Q: What does ML-HSE give for RbAlSe2O8 (Ima2)?
A: The estimated band gap is 5.37 eV.

Q: What does ML-HSE give for rhombohedral Ge<sub>2</sub>TeI<sub>2</sub> (R-3m, no. 166)?
A: The estimated band gap is 1.64 eV.

Q: What does ML-HSE give for monoclinic ZnGe(PO<sub>4</sub>)<sub>2</sub> (C2/m, no. 12)?
A: The estimated band gap is 5.50 eV.

Q: What does ML-HSE give for monoclinic TaMoO<sub>5</sub> (C2/c, no. 15)?
A: The estimated band gap is 1.53 eV.

Q: What does ML-HSE give for orthorhombic Ca<sub>3</sub>Cu<sub>3</sub>Ga<sub>8</sub> (Immm, no. 71)?
A: The estimated band gap is 0.00 eV.

Q: What does ML-DD-RSH-CAM with spin-orbit coupling give for Ca6Hf2TiV2O16 (C2)?
A: The estimated band gap is 3.70 eV.

Q: What does ML-HSE give for orthorhombic NiBiF<sub>5</sub> (Immm, no. 71)?
A: The estimated band gap is 5.05 eV.

Task: estimate the ML-HSE result for monoclinic SrCa<sub>5</sub>O<sub>6</sub> (C2/m, no. 12).
Answer: estimated band gap 5.20 eV

Q: What does ML-HSE give for HfMoO4 (P21)?
A: The estimated band gap is 1.45 eV.

Task: estimate the ML-HSE result for tetragonal GaCrO<sub>4</sub> (I4<sub>1</sub>md, no. 109).
Answer: estimated band gap 0.97 eV

Q: What does ML-HSE give for Ba4SeS3 (R-3m)?
A: The estimated band gap is 2.90 eV.

Q: What does ML-HSE give for triclinic Cs<sub>2</sub>Ba<sub>9</sub>CdS<sub>2</sub>O<sub>30</sub> (P-1, no. 2)?
A: The estimated band gap is 4.17 eV.